ML estimates for materials that may not exist

Q: What does ML-r²SCAN+rVV10 give for PbHfCl6 (P42/m)?
A: The m<sub>h</sub>* is 2.00 m0.

Q: What does ML-r²SCAN+rVV10 give for C8H18Cl4N2Au4Pt (P21/c)?
A: The m<sub>h</sub>* is 2.23 m0.

Q: What does ML-DFT-r2SCAN give for Tl<sub>12</sub>Si<sub>5</sub>O<sub>16</sub> (Pmmm, #47)?
A: The m<sub>h</sub>* is 1.58 m0.

Task: estimate the ML-DFT-r2SCAN result for K<sub>2</sub>SnSO<sub>6</sub> (R3, #146).
Answer: m<sub>h</sub>* 19.2 m0

Task: estimate the ML-r²SCAN+rVV10 result for C9Cl15BP8 (C2).
Answer: m<sub>h</sub>* 11.4 m0

Task: estimate the ML-r²SCAN+U result for CaMg30NiO32 (P4/mmm).
Answer: m<sub>h</sub>* 7.3 m0

Task: estimate the ML-HSE06 with spin-orbit coupling where it matters, averaged at 300 K, over all directions result for Li5AgSe3 (C2/c) (carriers: holes).
Answer: average effective mass of holes with the HSE06 hybrid functional 0.75 m0

Task: estimate the ML-HSE06 with spin-orbit coupling where it matters, averaged at 300 K, over all directions result for LaPbS<sub>3</sub> (P2<sub>1</sub>/c, #14).
Answer: average effective mass of holes with the HSE06 hybrid functional 0.65 m0

Q: What does ML-HSE06 with spin-orbit coupling where it matters, averaged at 300 K, over all directions give for MgPtAu4Sc2O8 (C2/m)?
A: The average effective mass of holes with the HSE06 hybrid functional is 0.77 m0.

Q: What does ML-DFT-r2SCAN give for La3CrSiTe7 (P63)?
A: The m<sub>h</sub>* is 1.05 m0.

Q: What does ML-DFT-r2SCAN give for Sm<sub>2</sub>MnZnAs<sub>2</sub>O<sub>2</sub> (P-1, #2)?
A: The m<sub>h</sub>* is 0.91 m0.

Task: estimate the ML-DFT-r2SCAN result for Sr<sub>2</sub>(PO<sub>4</sub>)Br (Pbcm, #57).
Answer: m<sub>h</sub>* 2.41 m0

Task: estimate the ML-r²SCAN, averaged at 300 K, over all directions result for CaMnSiS4 (I-4).
Answer: avg. m<sub>h</sub>* 6.5 m0

Q: What does ML-DFT-r2SCAN give for K<sub>3</sub>PtO<sub>2</sub> (Pnnm, #58)?
A: The m<sub>h</sub>* is 17.7 m0.

Q: What does ML-r²SCAN+U+rVV10 give for Cs<sub>2</sub>LiCrBr<sub>6</sub> (P2/c, #13)?
A: The m<sub>h</sub>* is 2.61 m0.

Q: What does ML-DFT-r2SCAN give for Li3VF8 (P63mc)?
A: The m<sub>h</sub>* is 7.6 m0.